{"formula": "monoclinic Na2GaCu2SnS9", "sg": "C2, monoclinic", "xc": "ML-r2SCAN", "electron density of states mass [m_e]": 4.6}
{"formula": "tetragonal AlBiSO6", "sg": "I-4, tetragonal", "xc": "ML-r2SCAN", "electron density of states mass [m_e]": 1.99}
{"formula": "tetragonal Ba4GeP4", "sg": "P4_2/nmc, tetragonal", "xc": "ML-r2SCAN+rVV10", "electron density of states mass [m_e]": 0.84}
{"formula": "K4GeH6", "sg": "R-3c", "xc": "ML-r2SCAN+rVV10", "electron density of states mass [m_e]": 2.37}
{"formula": "Fr3Cs2TlH2Br8", "sg": "C2", "xc": "ML-r2SCAN+rVV10", "electron density of states mass [m_e]": 2.33}
{"formula": "SrMnS2Br", "sg": "C2/m", "xc": "ML-r2SCAN+U", "electron density of states mass [m_e]": 2.28}
{"formula": "C18H12Cl2S4", "sg": "P21/c", "xc": "ML-r2SCAN+rVV10", "electron density of states mass [m_e]": 4.9}
{"formula": "monoclinic Ba2GeSi3O10", "sg": "P2_1, monoclinic", "xc": "ML-r2SCAN+rVV10", "electron density of states mass [m_e]": 0.50}